Values estimated by a neural network for real and hypothetical materials (not simulated directly):

Calculations on C4H7O3N (space group P-1) with ML-r2SCAN+rVV10 yield an incompressibility of 18.3 GPa. With ML-r2SCAN+rVV10, we obtain for Cl3TeTl (space group P21/c) an incompressibility of 16.2 GPa.